Estimated by a model fitted to DFT

{"formula": "HfO2", "sg": "Pca21", "case": "I on O's site next to Ti on Hf's site", "xc": "ML-HSE06", "binding energy of the complex (positive = bound) for Fermi energy at the conduction band edge [eV]": 0.69}
{"formula": "germanium-I", "case": "K–C defect pair (K_i–C_Ge)", "xc": "ML-predicted HSE06", "binding energy of the complex (positive = bound) for (C_Ge-K_i)⁺¹ formed from C_Ge⁰ + K_i⁺¹ [eV]": -0.05}
{"formula": "cadmium telluride", "sg": "F-43m", "case": "diffusion of the C_Te-v_Te complex, zinc-blende, net charge 0", "xc": "ML-estimated r²SCAN", "migration barrier [eV]": 1.67}
{"formula": "copper", "sg": "Fm-3m", "case": "vacancy-mediated vanadium diffusion on the Cu sublattice, fcc", "xc": "ML-predicted r²SCAN", "migration barrier [eV]": 0.78}
{"formula": "sapphire (alumina)", "case": "vanadium interstitial adjacent to the Be interstitial", "xc": "ML-HSE06", "binding energy of the complex (positive = bound) for (Be_i-vanadium_i)⁰ formed from Be_i⁰ + vanadium_i⁰ [eV]": 1.3}
{"formula": "wurtzite GaN", "sg": "P63mc", "case": "Li on Ga's site next to a vacancy of Ga", "xc": "surrogate HSE06", "binding energy of the complex (positive = bound) for Fermi energy at mid-gap [eV]": 0.56}
{"formula": "aluminum nitride", "sg": "P63mc", "case": "Ag interstitial migration, wurtzite, doubly positive", "xc": "estimated HSE06", "migration barrier [eV]": 1.15}
{"formula": "SnO2", "sg": "P42/mnm", "case": "C migration by the interstitial mechanism, rutile, charge +2", "xc": "surrogate HSE06", "migration barrier [eV]": 1.32}
{"formula": "HZO", "sg": "Pc", "case": "Ti–Ca defect pair (Ti_Zr–Ca_Hf), chemically ordered alloy", "xc": "estimated HSE06", "binding energy of the complex (positive = bound) for (Ca_Hf-Ti_Zr)⁰ formed from Ca_Hf⁰ + Ti_Zr⁰ [eV]": 0.43}
{"formula": "hafnium silicate", "sg": "I41/amd", "case": "Fe interstitial migration, zircon-type, doubly positive", "xc": "surrogate r²SCAN", "migration barrier [eV]": 0.66}
{"formula": "β-gallium oxide", "case": "Ge–As defect pair (Ge_Ga–As_O)", "xc": "estimated HSE06", "remark": "shallow levels aren't counted", "transition level ε(+4/+2) measured from the VBM [eV]": 1.25}
{"formula": "cubic gallium antimonide", "case": "vacancy–C defect pair (v_Sb–C_Sb)", "xc": "estimated HSE06", "binding energy of the complex (positive = bound) for (C_Sb-v_Sb)⁰ formed from C_Sb⁻¹ + v_Sb⁺¹ [eV]": 0.45}
{"formula": "titanium dioxide", "sg": "I41/amd", "case": "diffusion of the Zn_Ti-v_Ti complex, anatase, net charge -6", "xc": "surrogate r²SCAN", "migration barrier [eV]": 2.03}
{"formula": "diamond cubic silicon", "case": "Se–Lu defect pair (Se_Si–Lu_Si)", "xc": "surrogate HSE06", "binding energy of the complex (positive = bound) for Fermi energy at the valence band edge [eV]": 1.11}
{"formula": "tungsten disulfide", "sg": "P63/mmc", "case": "Si interstitial migration, bulk 2H, doubly positive", "xc": "estimated HSE06", "migration barrier [eV]": 1.15}
{"formula": "YOF", "sg": "R-3m", "case": "Cr migration by the interstitial mechanism, rhombohedral, charge 0", "xc": "estimated r²SCAN", "migration barrier [eV]": 1.88}